Machine-learning estimates, not calculations

Fm-3m InTe(111) on I4/mmm Gd2BiO2(103) was studied in estimated r2SCAN+rVV10, where its work of separation equals 0.74 J/m².
Within estimated r2SCAN+rVV10, the RbF(100) (Fm-3m)/PbBrF(001) (P4/nmm) interface is found to have a work of separation of 0.16 J/m².
the V6Si5(011) (Ibam)/Ba4As2O(110) (I4/mmm) interface was studied in estimated r2SCAN+rVV10 (remark: this method failed a lab check: work of separation), where its work of separation equals 1.41 J/m².
the NdZn(100) (Pm-3m)/W(100) (Pm-3n) interface was studied in estimated r2SCAN+rVV10, where its work of separation equals 3.99 J/m².
the Ti5Al2C3(0001) (R-3m)/Ge2As2Te5(0001) (P-3m1) interface was studied in estimated r2SCAN+rVV10 (remark: this method failed a lab check: work of separation), where its work of separation equals 2.53 J/m².
the Na(110)/Ti-terminated Ti3AlC2(0001) (312 MAX structure) interface was studied in estimated r2SCAN+rVV10 (remark: this method has passed no lab check, and failed one on pairs that react), where its work of separation equals 1.31 J/m².
Within estimated r2SCAN+rVV10, Cmcm CaAg(001) on Pnma NiGe(101) is found to have a work of separation of 2.13 J/m².
Within estimated r2SCAN+rVV10, the InF3(01-12) (R-3c)/MgAl2O4(111) (Fd-3m) interface is found to have a work of separation of 1.41 J/m².
Within estimated r2SCAN+rVV10, P63/mmc V2AlC(0001) on P-62m Pt2Ge(10-10) is found to have a work of separation of 4.89 J/m².
Within estimated r2SCAN+rVV10, Pm-3m NdZn(100) on Fm-3m CsF(100) (remark: this method failed a lab check: work of separation) is found to have a work of separation of 0.61 J/m².
Within estimated r2SCAN+rVV10, the Pd(111) (Fm-3m)/BiCuS2(001) (Pnma) interface (remark: this method failed a lab check: work of separation) is found to have a work of separation of 1.67 J/m².
Within estimated r2SCAN+rVV10, the 4H SiC(0001)B/ScCl3(0001) (R-3) interface is found to have a work of separation of 0.33 J/m².
Within estimated r2SCAN+rVV10, the Pa(110) (I4/mmm)/OsAl2(001) (I4/mmm) interface (remark: this method failed a lab check: work of separation) is found to have a work of separation of 3.21 J/m².
Within estimated r2SCAN+rVV10, Cmcm NaAlF4(010) on P2/c ScTaO4(110) is found to have a work of separation of 1.11 J/m².
I4/mmm TiAl3(112) on P63/mmc Hf(10-10) was studied in estimated r2SCAN+rVV10, where its work of separation equals 3.48 J/m².
Within estimated r2SCAN+rVV10, the Mo(100) (Im-3m)/Bi3Se4(0001) (R-3m) interface is found to have a work of separation of 3.08 J/m².
Fd-3m YNi2(111) on Fm-3m SrO(100) was studied in estimated r2SCAN+rVV10 (remark: this method failed a lab check: work of separation), where its work of separation equals 1.25 J/m².
Within estimated r2SCAN+rVV10, Fd-3m Ti2C(100) on R-3m CuRhO2(01-12) (remark: this method failed a lab check: work of separation) is found to have a work of separation of 4.09 J/m².
the PbZrO3(100) (Pbam)/Ca3BiN(110) (Pm-3m) interface was studied in estimated r2SCAN+rVV10, where its work of separation equals 2.12 J/m².
the Nb2C(011) (Pnma)/Sn(110) (I41/amd) interface was studied in estimated r2SCAN+rVV10, where its work of separation equals 2.33 J/m².
Cmcm Pd3Te2(010) on Fm-3m HfB12(110) was studied in estimated r2SCAN+rVV10, where its work of separation equals 2.74 J/m².
Within estimated r2SCAN+rVV10, the Tm2O2S(01-11) (P-3m1)/B6O(01-12) (R-3m) interface is found to have a work of separation of 2.27 J/m².
Within estimated r2SCAN+rVV10, Ni(111) on Mo2N(100) (anti-anatase structure) (remark: this method has passed no lab check, and failed one on pairs that react) is found to have a work of separation of 3.77 J/m².
Pm-3m Ba3SnO(100) on I4/mcm Mo2B(101) was studied in estimated r2SCAN+rVV10, where its work of separation equals 1.96 J/m².